Estimates, from a fitted model

# ML-estimated forbidden gap [electronvolts]; ML-estimated bulk modulus K [GPa]
MnC2O0.06S1.94N2, 4.21, 21.1
tetragonal Mn4RbAs3 (space group P4/mmm, tetragonal), 0.99, 34.9
Ba2MnAg1.86Se1.96S0.04O2, 1.23, 60
TaInNiO5 (space group Pnma), 3.14, 184
orthorhombic SbSeF (space group Pmmn, orthorhombic), 1.91, 27.0
AgCu3RuTe4, 0.39, 53
Na0.3K0.7TiAsO5, 3.31, 70
Sn0.1Ge0.9I4, 2.03, 9.5